Sr15Mg16Si16 in I4mm; ML-r2SCAN; volume: 25.9 Å³/atom
Ru26H18Cl6As2O2 in P-1; ML-r2SCAN+rVV10; volume: 11.7 Å³/atom